Surrogate-model predictions

compound & space group & system & method & binding energy of the complex (energy released on pairing) for EF at the VBM [eV] \\
\hline
alpha-Al2O3 & R-3c & La on Al's site next to interstitial C & ML-predicted HSE06 hybrid DFT & -0.26 \\